Surrogate-model predictions

| formula | method | remark | work of separation [J/m²] |
|---|---|---|---|
| P63/mcm Nb5N6(0001) on Fm-3m Cu(100) | ML-predicted r²SCAN+rVV10 | - | 2.2 |
| hexagonal CaIn2P2(0001) covered by orthorhombic K2PtS2(001) | ML-predicted r²SCAN+rVV10 | - | 0.46 |
| P63/mmc Zn(0001) on Fd-3m Pd13Te3(111) | ML-predicted r²SCAN+rVV10 | - | 2.93 |
| tetragonal CuGaS2(110) covered by cubic Cs2PbCl6(110) | ML-predicted r²SCAN+rVV10 | - | 0.4 |
| Fd-3m YRh2(100) on P4/nmm BaHBr(001) | ML-predicted r²SCAN+rVV10 | this method failed a lab check: work of separation | 0.58 |
| cubic AlSb(110) covered by orthorhombic BaNb2O6(010) | ML-predicted r²SCAN+rVV10 | - | 1.04 |
| rhombohedral LiCoO2(0001) covered by tetragonal Ta5Si3(110) | ML-predicted r²SCAN+rVV10 | this method failed a lab check: work of separation | 1.79 |
| orthorhombic FeSe2(001) covered by orthorhombic Ag3Sn(001) | ML-predicted r²SCAN+rVV10 | this method failed a lab check: work of separation | 1.37 |